Every entry in this file is a machine-learned estimate of what the listed functional would return, not a calculated or measured result. Some random noise has been added.

The relaxed film-substrate work of separation for the Cu(001)-on-ζ-Fe2N-type W2C(111) interface carrying nitrogen at 12.2 atoms per nm² (remark: this method has passed no lab check, and failed one on pairs that react), according to surrogate r²SCAN+rVV10, is 2.1 J m-2.
[surrogate r²SCAN+rVV10] The relaxed separation work (lower of the values for leaving the impurity on the film or on the substrate) for TiAl-terminated antiperovskite-type Ti3AlC(001) covered first with boron at 5.8 atoms per nm² and then with K(110) (remark: this method has passed no lab check, and failed one on pairs that react) is about 1.1 J m-2.
Entry for W(110) deposited over 3.4e14 atoms/cm² of hydrogen on B-type pentoxide-type Nb2O5(110) (remark: not checked against measurements): surrogate r2SCAN work of separation (relaxed separated slabs minus the joined interface, per unit area, with the impurity on its preferred side) = 1.1 J m-2.
Applied to an interface holding nitrogen at a coverage of 0.80 ML between Rh(111) and ZrO2(-111) (baddeleyite type) (remark: this method failed a lab check: a work of adhesion's change between two substrates), surrogate r²SCAN+rVV10 gives the relaxed work of separation as 0.4 J m-2.
The short answer is that the surrogate r2SCAN interfacial work of separation for the Mo(110)/antifluorite-type Na2O(111) interface with 3.8 nitrogen atoms per square nanometre (remark: not checked against measurements) is 0.33 J m-2.
What does surrogate r²SCAN+rVV10 give for the relaxed work of adhesion of Cu(001) in contact with fluorite-type CaF2(111) across an interface containing 1.0e15 oxygen atoms per square centimetre (remark: this method failed a lab check: a work of adhesion's change between two substrates)? about 0.4 J m-2.
Here the relaxed separation work (lower of the values for leaving the impurity on the film or on the substrate) for Hf-terminated aluminium diboride-type HfB2(0001) coated with TiN(001), with magnesium at a coverage of 0.41 ML at the boundary (remark: this method has passed no lab check, and failed one on pairs that react) is given by surrogate r²SCAN+rVV10 as 1.7 J m-2.
For In(101) on Al-terminated 211 MAX-type Ta2AlC(0001) with fluorine at a coverage of 2/3 ML trapped beneath the film (remark: not checked against measurements), the work of separation after relaxation expected from surrogate r2SCAN is 0.89 J m-2.
In the case of Nb(110) on YB-terminated aluminium diboride-type YB2(11-21) with manganese impurities at 1.4e15 cm⁻² where the two meet (remark: not checked against measurements), the relaxed work of separation (impurity left on the energetically preferred surface) from surrogate r2SCAN is 4.6 J m-2.
Within surrogate r²SCAN+rVV10, the relaxed work of adhesion for Rh(111) deposited over 8.6e14 atoms/cm² of carbon on rhombohedral perovskite-type LaAlO3(10-10) (remark: this method failed a lab check: a work of adhesion's change between two substrates) comes to 1.0 J m-2.
